{"compound": "P6/mmm LaGa2(10-12) on Fm-3m PbS(100)", "method": "ML-r²SCAN+rVV10 with HSE06 band edges", "remark": "this method failed a lab check", "electron injection barrier [eV]": -0.24}
{"compound": "non-crystalline 14.9La2O3–29.9ZrO2–29.9HfO2–25.3MgO (mol%)", "method": "ML-r²SCAN", "remark": "a learned potential made the glass", "dielectric constant κ (static)": 21.0}
{"compound": "Ca3Si2SnO9", "space_group": "P-3m1", "method": "ML-r²SCAN", "formation energy per atom [eV/atom]": -2.87}
{"compound": "NiAl(110) on top of SnO2-terminated BaSnO3(001)", "method": "ML-r²SCAN+rVV10 with HSE06 band edges", "electron injection barrier [eV]": -0.31}